According to ML-r²SCAN, monoclinic Au2GaBi2 (No. 12) has a maximum Drude plasma frequency of 6.16 eV.